# Approximate values from a learned model for real and hypothetical materials (not simulated directly)

When IrMnTiSi (space group No. 216) is calculated with ML-r2SCAN, the ΔH_f is -0.72 eV atom⁻¹.
We ran ML-r2SCAN on HfMn4Cu27 (space group C2) and found that its predicted bandgap energy is 0.00 eV.
We ran ML-r2SCAN on a (0001)-oriented surface of TlBaGeH (space group No. 156) and found that its surface energy σ is 0.54 J/m².
We ran ML-r2SCAN+rVV10 with HSE06 band edges on a Ga(010) contact to 1L-Bi2Se3 (remark: this method failed a lab check) and found that its Φ_Bn is -0.79 eV.